Surrogate-model predictions

According to ML-predicted HSE06, Pd on Si's site next to Sn on Si's site in diamond cubic Si in Fd-3m has a pair binding energy (energy cost of separating the pair) for (Pd_{Si}-Sn_{Si})^{••} formed from Pd_{Si}^{••} + Sn_{Si}^{×} of 0.24 eV. At the ML-predicted HSE06 level, a defect pair of interstitial N and interstitial Li in m-hafnia (remark: shallow levels aren't counted) shows a (0/2+) level relative to the valence band maximum of 2.24 eV. At the ML-estimated HSE06 level, a defect pair of interstitial Co and Te incorporated on the N sublattice in wurtzite aluminum nitride in P63mc, #186 (remark: shallow levels aren't counted) shows a (1−/0) level's depth below the conduction band minimum of 0.02 eV. According to estimated HSE06, a defect pair of interstitial Co and Mo incorporated on the Al sublattice in sapphire (aluminum oxide) has a pair binding energy (energy cost of separating the pair) for Fermi energy at mid-gap of 0.31 eV. At the surrogate HSE06 level, Nb_{i} diffusion in rutile stannic oxide (net charge +5) shows a migration barrier of 1.14 eV. According to surrogate HSE06, a defect pair of N incorporated on the Si sublattice and In incorporated on the Si sublattice in 4H-silicon carbide has a pair binding energy (energy cost of separating the pair) for (In_{Si}-N_{Si})^{•} formed from In_{Si}^{×} + N_{Si}^{•} of 0.68 eV. At the ML-predicted HSE06 level, N on O's site next to a vacancy of Si in alpha-quartz SiO2 in P3221 shows a pair binding energy (energy cost of separating the pair) for (N_{O}-V_{Si})′′′ formed from N_{O}′ + V_{Si}′′ of 1.03 eV. At the estimated HSE06 level, a defect pair of interstitial F and interstitial Cu in β-gallium(III) oxide in C2/m, #12 shows a pair binding energy (energy cost of separating the pair) for Fermi energy at mid-gap of 0.98 eV. At the ML-HSE06 level, a defect pair of Ga incorporated on the S sublattice and Ba incorporated on the W sublattice in 2H-tungsten disulphide in P63/mmc, #194 (remark: shallow levels aren't counted) shows an acceptor ionization energy (1−/0) of 0.71 eV. According to ML-estimated HSE06, As migration by the vacancy mechanism in C in Fd-3m (diamond-cubic, on C's site, paired with a vacancy of C, charge -1) has a migration barrier of 8.45 eV. At the ML-predicted HSE06 level, a defect pair of interstitial H and interstitial Cr in h-boron nitride (remark: shallow levels aren't counted) shows an acceptor ionization energy (1−/0) of 5.46 eV. According to surrogate HSE06, a defect pair of interstitial Fe and Be incorporated on the Ga sublattice in wurtzite gallium(III) nitride has a pair binding energy (energy cost of separating the pair) for (Be_{Ga}-Fe_{i})^{••} formed from Be_{Ga}^{×} + Fe_{i}^{••} of 2.07 eV. At the estimated HSE06 level, a defect pair of the Zr vacancy and Mo incorporated on the Zr sublattice in monoclinic zirconium dioxide in P21/c, #14 shows a pair binding energy (energy cost of separating the pair) for (Mo_{Zr}-V_{Zr})′′ formed from Mo_{Zr}^{••} + V_{Zr}′′′′ of 2.22 eV. At the ML-estimated HSE06 level, a defect pair of Ti incorporated on the Hf sublattice and Mn incorporated on the Zr sublattice in ordered Hf0.5Zr0.5O2 in Pc, #7 (an ordered alloy) shows a pair binding energy (energy cost of separating the pair) for neutral pair from neutral constituents of 0.15 eV. According to ML-HSE06, a defect pair of a native Zn interstitial and Sn incorporated on the Zn sublattice in wurtzite zinc(II) oxide (remark: shallow levels aren't counted) has a (2+/4+) level relative to the valence band maximum of 1.45 eV. At the ML-HSE06 level, a defect pair of interstitial vanadium and Si incorporated on the Zn sublattice in IGZO in P2/m, #10 (an ordered alloy) shows a pair binding energy (energy cost of separating the pair) for Fermi energy at the valence band edge of -1.53 eV.